Estimated by a model fitted to DFT

surrogate r²SCAN+rVV10 gives Ti₅Se₄(110) grown on SrTl(110) a work of separation W_sep of 1.06 J m⁻².
surrogate r²SCAN+rVV10 predicts that ErSb(100) grown on Cr₃C₂(001) has a work of separation W_sep of 2.45 J m⁻².
surrogate r²SCAN+rVV10 predicts that Pm-3m TmTl(111) on Fm-3m PtIn2(111) has a work of separation W_sep of 1.98 J m⁻².
surrogate r²SCAN+rVV10 gives HoRh(110) grown on LiTl(111) a work of separation W_sep of 1.78 J m⁻².
surrogate r²SCAN+rVV10 predicts that TiO(20-1) grown on Fe(110) has a work of separation W_sep of 3.56 J m⁻².
surrogate r²SCAN+rVV10 gives VIr₃(111) grown on Rb₂S(111) (remark: this method failed a lab check: work of separation) a work of separation W_sep of 0.8 J m⁻².
surrogate r²SCAN+rVV10 predicts that Zr₃AlN(021) grown on TiSi₂(010) [Cmcm] has a work of separation W_sep of 3.84 J m⁻².
surrogate r²SCAN+rVV10 gives NbB(111) grown on PtSi(100) a work of separation W_sep of 3.62 J m⁻².
surrogate r²SCAN+rVV10 gives Nb(110) grown on MgV₂O₆(001) (remark: this method failed a lab check: work of separation) a work of separation W_sep of 2.53 J m⁻².
surrogate r²SCAN+rVV10 gives Nb₃Au(110) grown on GdAlO₃(100) (remark: this method failed a lab check: work of separation) a work of separation W_sep of 2.5 J m⁻².
surrogate r²SCAN+rVV10 predicts that Fddd TiGe2(001) on Fm-3m KCl(100) (remark: this method failed a lab check: work of separation) has a work of separation W_sep of 0.44 J m⁻².
surrogate r²SCAN+rVV10 predicts that Pr(0001) grown on IrSi(101) has a work of separation W_sep of 3.32 J m⁻².
surrogate r²SCAN+rVV10 gives Si(110) grown on YCuO₂(10-10) a work of separation W_sep of 1.53 J m⁻².
surrogate r²SCAN+rVV10 gives Mo₂N(001) grown on WC(11-20) a work of separation W_sep of 3.99 J m⁻².
surrogate r²SCAN+rVV10 gives PtSe₂(0001) grown on ZrIr₃(111) a work of separation W_sep of 2.04 J m⁻².
surrogate r²SCAN+rVV10 gives Pnnm Pd2B(010) on Fd-3m Ge(110) (remark: this method failed a lab check: work of separation) a work of separation W_sep of 2.4 J m⁻².